# Surrogate-model predictions for real and hypothetical materials (not simulated directly)

1. BaYSn (R-3), (01-12) surface: ML-r²SCAN surface energy γ 0.6 J m⁻²
2. Sn (100) coating on rutile-structured GeO2 (110): ML-r²SCAN+rVV10 (remark: this method failed a lab check) work of separation 1.0 J m⁻²
3. LaCoB6Ir2Rh13 (P4/nmm, No. 129): ML-GGA-PBEsol room-temperature resistivity 32 μΩ cm
4. Al0.0625Ga0.9375As0.5Sb0.5/Al0.5Ga0.5As0.3125Sb0.6875 on In0.77Ga0.23As(001): ML-HSE06+SOC (remark: this method failed a lab check) Ec(Al0.5Ga0.5As0.3125Sb0.6875) - Ec(Al0.0625Ga0.9375As0.5Sb0.5) 0.6 eV
5. monolayer SnSe on a RhTe2 electrode: ML-r²SCAN+rVV10 with HSE06 band edges (remark: this method failed a lab check) n-type Schottky barrier height 1.3 eV
6. SiO2-SrO-Y2O3 glass (molar ratio 55.4:42.1:2.6): ML-r²SCAN (remark: a learned potential made the glass) formation energy per atom -3.2 eV per atom
7. CaGe–AlSb (110) interface: ML-r²SCAN with HSE06 band edges (remark: this method failed a lab check) n-type Schottky barrier height 0.8 eV
8. LaBi2ZnS5 (I4/mcm): ML-HSE06 estimated energy gap 0.0 eV
9. La17InSc6O36 (P1, No. 1): ML-HSE06 estimated energy gap 5.3 eV
10. Hf5Ga3–GaSb (001) interface: ML-r²SCAN interface energy E_int 0.5 J m⁻²
11. Sr2HfTe3Se (C2, No. 5), (201)-oriented surface: ML-r²SCAN+rVV10 surface energy γ 0.5 J m⁻²
12. monolayer GaTe on a Ga (010) electrode: ML-r²SCAN+rVV10 with HSE06 band edges (remark: this method failed a lab check) n-type Schottky barrier height 0.7 eV
13. CaLaCo4Sn4 (P4/mmm, No. 123), (001)-oriented surface: ML-r²SCAN surface energy γ 0.8 J m⁻²
14. CuCoS2 (R-3m, No. 166), substitutional F on the S site (F_S), in the growth environment that most promotes this defect: ML-r²SCAN with HSE06 band edges (remark: further charges may be stable) formation energy (EF = Eg/2) 1.5 eV
15. Tm2O2Se (P-3m1, No. 164), (0001)-oriented surface, from the bulk band edges: ML-HSE06 (remark: 4f levels left out) valence band maximum below the vacuum level 5.1 eV
16. ZrTi2Ga4 (I4/mmm, No. 139), (310)-oriented surface: ML-RPBE Ead of Cl using RPBE -1.9 eV
17. β-Al0.25In0.25Ga1.5O3/β-Al1.25In0.5Ga0.25O3 heterostructure, pseudomorphic on β-Al1.5In0.5O3(010): an ML model of a dielectric-dependent hybrid+SOC (remark: this method failed a lab check) Ev(β-Al0.25In0.25Ga1.5O3) - Ev(β-Al1.25In0.5Ga0.25O3) 0.2 eV
18. Tm2Al10Co8Mo (P42/mnm, No. 136): ML-r²SCAN enthalpy of formation -0.4 eV per atom
19. crystalline Ti3TaC4 electrode on HfO2: ML-r²SCAN (remark: a learned potential made the glass; this method failed a lab check) effective workfunction Φ_eff 4.4 eV
20. Pd(111) on ZnTiO3(0001) (ilmenite structure): ML-r²SCAN+rVV10 with HSE06 band edges n-type Schottky barrier height 2.6 eV
21. Ni (111) coating on LiCl (110): ML-r²SCAN+rVV10 with HSE06 band edges n-type Schottky barrier height 3.7 eV
22. Cu3Au(111) on HfSiO4(101) (zircon structure): ML-r²SCAN+rVV10 (remark: this method failed a lab check) work of separation 1.1 J m⁻²
23. Tl (0001) coating on YPO4 (100): ML-r²SCAN+rVV10 (remark: this method failed a lab check) work of separation 0.5 J m⁻²
24. SrO-ZrO2-Al2O3 glass (molar ratio 83.5:13.4:3.1): ML-r²SCAN+rVV10 (remark: a learned potential made the glass) elastic modulus (E) 60 GPa